# Values estimated by a neural network

When a (0 0 1) slab of SrRh₂O₄ (space group I4₁/a, No. 88) (from the bulk band edges) is calculated with ML-r2SCAN, the E_vac − E_VBM is 4.31 eV.
We ran ML-r2SCAN on the (130) surface of YCd2O2(AsO4) (space group Cmc21) (from the bulk band edges) and found that its E_vac − E_VBM is 6.50 eV.
When a (0 0 1) slab of CuMg₂AlS₄ (space group I4̄2m, No. 121) (from the bulk band edges) is calculated with ML-r2SCAN, the E_vac − E_VBM is 6.46 eV.
When the (101) surface of Ba3MgO4 (space group Pmmm) (from the bulk band edges) is calculated with ML-HSE06, the E_vac − E_VBM is 3.69 eV.
When a (022̄1) slab of CsRhS₂ (space group R3̄m, No. 166) (from the bulk band edges) is calculated with ML-HSE06, the E_vac − E_VBM is 4.12 eV.
We ran ML-HSE06 on the (201) surface of BaCeF6 (space group Cmme) (from the bulk band edges) and found that its E_vac − E_VBM is 9.90 eV.
We ran ML-r2SCAN on a (0 1 0) slab of CaYCuTe₂S (space group Cc, No. 9) (from the bulk band edges) and found that its E_vac − E_VBM is 4.50 eV.
When a (1 3 1) slab of Ca₆Se₅S (space group C2/m, No. 12) (from the bulk band edges) is calculated with ML-r2SCAN, the E_vac − E_VBM is 4.94 eV.
We ran ML-r2SCAN+rVV10 on a (1 1 1̄) slab of SiSe₂O (space group P2₁/m, No. 11) (from the bulk band edges) and found that its E_vac − E_VBM is 6.03 eV.
When the (100) surface of GeSi2N4 (space group Pnma) (from the bulk band edges) is calculated with ML-HSE06, the E_vac − E_VBM is 7.54 eV.
We ran ML-HSE06 on the (110) surface of Y2O3 (space group Pccn) (from the bulk band edges) and found that its E_vac − E_VBM is 5.94 eV.
When a (1 1 0) slab of SrCo₃O₄ (space group Pm3̄n, No. 223) (from the bulk band edges) is calculated with ML-r2SCAN+U, the E_vac − E_VBM is 3.95 eV.